Estimated by a model fitted to DFT

Fm-3m Co2FeGa(111) on Pm-3m YZn(110) / ML-r²SCAN+rVV10 / interfacial work of separation: 3.79 J/m^2
Mn5Si3-type Ti5Si3(0001) covered by cubic ThN(111) / ML-r²SCAN+rVV10 / interfacial work of separation: 2.99 J/m^2